Machine-learning estimates, not calculations

cubic ScPd3(100)/cubic MgAl2O4(100)
functional: ML-estimated r²SCAN+rVV10
remark: this method failed a lab check: work of separation
work of separation: 2.6 J m⁻²

hexagonal TiSe(10-10)/hexagonal PtSb(10-10)
functional: ML-estimated r²SCAN+rVV10
work of separation: 0.6 J m⁻²

hexagonal Sr(10-10)/cubic TiRu(100)
functional: ML-estimated r²SCAN+rVV10
work of separation: 2.2 J m⁻²

cubic RuGe(100)/cubic Ca3SnO(100)
functional: ML-estimated r²SCAN+rVV10
work of separation: 1.5 J m⁻²

cubic TaC(100)/tetragonal Cu2HgSiTe4(001)
functional: ML-estimated r²SCAN+rVV10
remark: this method failed a lab check: work of separation
work of separation: 1.1 J m⁻²

hexagonal Sr(0001)/tetragonal Ba2PbO4(001)
functional: ML-estimated r²SCAN+rVV10
remark: this method failed a lab check: work of separation
work of separation: 2 J m⁻²

Fm-3m ThSe(100) on Pm-3m ThTe(110)
functional: ML-estimated r²SCAN+rVV10
work of separation: 1.2 J m⁻²

orthorhombic ZrSi2(021)/orthorhombic Sr2Ge(100)
functional: ML-estimated r²SCAN+rVV10
remark: this method failed a lab check: work of separation
work of separation: 1.1 J m⁻²

hexagonal Zr(10-10)/hexagonal Ru(0001)
functional: ML-estimated r²SCAN+rVV10
work of separation: 4.9 J m⁻²

cubic Co(111)/rhombohedral Ti2O3(11-20)
functional: ML-estimated r²SCAN+rVV10
work of separation: 2.6 J m⁻²

monoclinic Ni3Sn4(20-1)/tetragonal In(101)
functional: ML-estimated r²SCAN+rVV10
work of separation: 1.7 J m⁻²

Pm-3m SrTiO3(100) on Pnma InSbS3(001)
functional: ML-estimated r²SCAN+rVV10
work of separation: 0.5 J m⁻²

hexagonal Ru(10-10)/orthorhombic Ir2Si(010)
functional: ML-estimated r²SCAN+rVV10
work of separation: 5.1 J m⁻²

orthorhombic Pd3B(001)/cubic MgSc2S4(110)
functional: ML-estimated r²SCAN+rVV10
remark: this method failed a lab check: work of separation
work of separation: 1.2 J m⁻²

tetragonal HfH2(101)/monoclinic Lu2Si2O7(010)
functional: ML-estimated r²SCAN+rVV10
remark: this method failed a lab check: work of separation
work of separation: 1.1 J m⁻²

tetragonal AgYTe2(001)/cubic SrSe(100)
functional: ML-estimated r²SCAN+rVV10
work of separation: 0.3 J m⁻²

tetragonal CuInS2(110)/cubic AlAs(110)
functional: ML-estimated r²SCAN+rVV10
work of separation: 1.6 J m⁻²

cubic HfMo2(100)/rhombohedral Cs2O(0001)
functional: ML-estimated r²SCAN+rVV10
remark: this method failed a lab check: work of separation
work of separation: 0.7 J m⁻²

cubic ErAs(100)/tetragonal Ta2B(001)
functional: ML-estimated r²SCAN+rVV10
work of separation: 3 J m⁻²

hexagonal NbN(10-11)/trigonal BaMg2P2(0001)
functional: ML-estimated r²SCAN+rVV10
remark: this method failed a lab check: work of separation
work of separation: 2.2 J m⁻²

tetragonal HfH2(101)/tetragonal CoPt(100)
functional: ML-estimated r²SCAN+rVV10
work of separation: 3.8 J m⁻²

tetragonal InGaP2(100) [zincblende (110)]/tetragonal ThOTe(001)
functional: ML-estimated r²SCAN+rVV10
work of separation: 0.3 J m⁻²

tetragonal SrTiN2(001)/rhombohedral YOF(0001)
functional: ML-estimated r²SCAN+rVV10
work of separation: 0.5 J m⁻²

tetragonal CuMnAs(001)/cubic ZnTe(100)
functional: ML-estimated r²SCAN+rVV10
remark: this method failed a lab check: work of separation
work of separation: 1.4 J m⁻²

I4/mmm WSi2(101) on Pnma SrH2(011)
functional: ML-estimated r²SCAN+rVV10
remark: this method failed a lab check: work of separation
work of separation: 1.3 J m⁻²

Pnma Co2Si(001) on Fm-3m CrN(100)
functional: ML-estimated r²SCAN+rVV10
remark: this method failed a lab check: work of separation
work of separation: 2.1 J m⁻²

Pm-3m LaZn(110) on I4/mcm Nb5Ge3(110)
functional: ML-estimated r²SCAN+rVV10
work of separation: 2.9 J m⁻²

orthorhombic Nb2B3(010)/orthorhombic BiCuS2(001)
functional: ML-estimated r²SCAN+rVV10
remark: this method failed a lab check: work of separation
work of separation: 2.8 J m⁻²

P6/mmm ScB2(10-11) on Pm-3m NdCd(110)
functional: ML-estimated r²SCAN+rVV10
work of separation: 2.2 J m⁻²

orthorhombic PtSi(100)/hexagonal ThNi2(0001)
functional: ML-estimated r²SCAN+rVV10
work of separation: 4.1 J m⁻²

tetragonal Hf2Si(001)/cubic LaP(100)
functional: ML-estimated r²SCAN+rVV10
remark: this method failed a lab check: work of separation
work of separation: 2.5 J m⁻²

cubic InAs(110)/tetragonal AgInSe2(103)
functional: ML-estimated r²SCAN+rVV10
work of separation: 0.8 J m⁻²